At the ML-r2SCAN+U level, Nd2CoInO8 [Cmmm] shows a bulk modulus of 143 GPa.
At the ML-r²SCAN level, Al8Mg6La3Ca3LiTe6 [P4/nmm] shows a bulk modulus of 48.4 GPa.
According to ML-r²SCAN, Ga2PdMn3Er3 [P-62m] has a bulk modulus of 81 GPa.
At the ML-r2SCAN+rVV10 level, NbAsS5 [P1] shows a bulk modulus of 19.7 GPa.
At the ML-r2SCAN+rVV10 level, In2ZnTl3AlMg3S10 [P21] shows a bulk modulus of 38.4 GPa.
According to ML-r2SCAN+rVV10, ScLa3O [Pm-3m] has a bulk modulus of 59 GPa.
At the ML-r²SCAN level, ScCa2Si9 [P4/mmm] shows a bulk modulus of 83 GPa.
At the ML-r2SCAN+rVV10 level, CsHS3 [P21] shows a bulk modulus of 13.5 GPa.